Machine-learning estimates, not calculations

hexagonal BaAg5(0001) with a tetragonal TiAl3(101) overlayer by ML-r2SCAN+rVV10 → work of separation 2.34 J/m²
orthorhombic MoP2(010) with a tetragonal WSi2(101) overlayer by ML-r2SCAN+rVV10 → work of separation 2.03 J/m²
cubic Cu3Au(111) with a hexagonal Ti(10-11) overlayer by ML-r2SCAN+rVV10 → work of separation 3.72 J/m²
cubic Pd16S7(110) with an orthorhombic TiSi(110) overlayer by ML-r2SCAN+rVV10 → work of separation 3.43 J/m²
B2 TmTl(110) with a cubic TiN(100) overlayer by ML-r2SCAN+rVV10 → work of separation 1.64 J/m²
orthorhombic Pt2Ge3(100) with a hexagonal close-packed Lu(0001) overlayer by ML-r2SCAN+rVV10 → work of separation 3.88 J/m²
I41/amd BaCu2O2(100) on Pnma K2SO4(100) by ML-r2SCAN+rVV10 → work of separation 0.73 J/m²
P63/mmc Ti(0001) on Pnnm In4Te3(010) by ML-r2SCAN+rVV10 (remark: this method failed a lab check: work of separation) → work of separation 1.76 J/m²